| Crystal | Symmetry | Case | Method | Remark | Result |
|---|---|---|---|---|---|
| Ag2CuCrSe4 | P-4m2 | - | ML-r2SCAN | - | shear modulus μ 8.6 GPa |
| crystalline Ti3Ta on amorphous Al2O3 with 7 O/nm² between them | - | - | ML-r2SCAN | a learned potential made the glass; this method failed a lab check | effective work function 3.76 eV |
| RbRa3BiO6 | R-3c | - | ML-r2SCAN | - | hole eff. mass 4.1 m0 |
| Na5V2GaGe2 | R3 | - | ML-PBEsol | - | formation energy 0.02 eV per atom |
| ordered ZnSe0.75S0.25 | P-43m | nitrogen on the selenium site (N_Se) | an ML model of the study of a defect (r²SCAN, against HSE06's band edges, with one trapped carrier's self-interaction removed) | further charges may be stable | defect formation energy E_f (E_F at midgap, most favorable chemical potentials) 1.60 eV |
| KNa2MnCl6 | P1 | - | ML-r²SCAN+U+rVV10 | - | hole eff. mass 10.9 m0 |
| Fr5Rb5Tc2O12 | C2/m | - | ML-HSE06 | - | estimated VBM–CBM gap 2.36 eV |
| K2VSbSe2S3 | Ama2 | - | ML-r²SCAN+rVV10 | - | estimated VBM–CBM gap 1.61 eV |